Machine-learning estimates, not calculations

1. TaN(10-11) [P-6m2]/SrPd2(110) interface: ML-predicted r2SCAN+rVV10 ideal work of separation (W_sep) 3.21 J m⁻²
2. AuSn(0001)/cubic LaAlO3(110) interface: ML-predicted r2SCAN+rVV10 (remark: this method failed a lab check: work of separation) ideal work of separation (W_sep) 0.87 J m⁻²
3. SrSe(100)/BaF2(111) interface: ML-predicted r2SCAN+rVV10 ideal work of separation (W_sep) 0.43 J m⁻²
4. Fe(110) on HfN(001) (rock salt structure): ML-predicted r2SCAN+rVV10 (remark: this method has passed no lab check, and failed one on pairs that react) separation work 3.14 J m⁻²